| formula | symmetry | functional | conduction-band effective mass [m_0] |
|---|---|---|---|
| C30H32N2O2S2Si2 | P-1, No. 2 | ML-r2SCAN+rVV10 | 5.3 |
| Na3SrPaBr2Cl7 | P21212 | ML-r2SCAN+rVV10 | 26.0 |
| NaBe2AlF8 | R-3m, No. 166 | ML-r²SCAN | 0.64 |
| Tl4Mg3Cl10 | I4/mmm, No. 139 | ML-r2SCAN+rVV10 | 0.64 |
| PbGeO4 | I41md, No. 109 | ML-r2SCAN+U | 0.177 |
| Na4WO5 | P-1 | ML-r²SCAN | 6.2 |
| SrIn2Te2Se2 | Cccm | ML-r2SCAN+rVV10 | 0.35 |
| LiAc2HS3 | Immm | ML-r²SCAN | 0.48 |
| InRu2(CO)6Br6·8H2O | P-1, No. 2 | ML-r2SCAN+U+rVV10 | 21.4 |
| Rb7Pa7Cu14P4S38 | P-1, No. 2 | ML-HSE06 with spin-orbit coupling where it matters, over all directions | 14.1 |
| Mo3O2S4 | Cm, No. 8 | ML-r²SCAN | 1.08 |
| UTeSeBr2 | R-3m, No. 166 | ML-r2SCAN+rVV10 | 5.5 |
| H26C25N6 | P4/n, No. 85 | ML-r2SCAN+rVV10 | 5.8 |
| Na5Mg4AlSn2Te12 | C2, No. 5 | ML-r2SCAN+rVV10 | 0.53 |
| Sr3AmCo4O12 | Pm, No. 6 | ML-r2SCAN+U | 24.5 |
| SrYAlTiO6 | P42/n, No. 86 | ML-r²SCAN | 1.99 |